Approximate values from a learned model for materials that may not exist (not first-principles results)

Formula & Space group & Theory & Result \\
\hline
C10H10I2CuN2 & P21/c, monoclinic & ML-r2SCAN+rVV10 & effective mass of holes 8.9 m0 \\
Ac7DyAs8 & P2 & ML-HSE06 with spin-orbit coupling where it matters, averaged at 300 K & HSE06 mean hole effective mass m_h* 0.38 m0 \\
InAlWO6 & P-31c, trigonal & ML-r2SCAN+rVV10, averaged at 300 K & ⟨m_h*⟩ 3.00 m0 \\
BaMgSiPt2O7 & P-31m & ML-r2SCAN meta-GGA & effective mass of holes 3.03 m0 \\
CuCo2GaS4 & I-42m, tetragonal & ML-r2SCAN meta-GGA & effective mass of holes 1.75 m0 \\
Sr5NbN5 & Pbcm & ML-r2SCAN meta-GGA & effective mass of holes 5.7 m0 \\
Zn2BeS2Br2 & P-4m2, tetragonal & an ML model of a calculation of effective masses (r2SCAN on HSE06's structure, without spin-orbit coupling) & ⟨m_h*⟩ 1.10 m0 \\
barium metatantalate (BaTa2O6) & Fm-3m, cubic & ML-r2SCAN, averaged at 300 K, over all directions & ⟨m_h*⟩ 2.07 m0 \\
Y5Bi2Sb3Te15 & C2/c & ML-r2SCAN+rVV10 & effective mass of holes 0.78 m0 \\
KBa2O(PO4) & I4/mcm, tetragonal & ML-r2SCAN meta-GGA & effective mass of holes 1.58 m0 \\
HgCd3Cl8 & R-3m, rhombohedral & ML-r2SCAN+rVV10 & effective mass of holes 2.47 m0 \\
Zn8Te2Se5S & Pm & ML-r2SCAN+rVV10 & effective mass of holes 0.56 m0 \\
Cs3AsO3 & R3m, rhombohedral & ML-r2SCAN meta-GGA & effective mass of holes 3.9 m0 \\
KNa5BeCd4F16 & Im-3 & ML-r2SCAN meta-GGA & effective mass of holes 3.8 m0 \\
KNa3Tl2Fe3Cl12 & P21, monoclinic & ML-r2SCAN+U+rVV10 & effective mass of holes 28.3 m0 \\
YAgTeS & R-3m, rhombohedral & ML-r2SCAN+rVV10 & effective mass of holes 0.86 m0 \\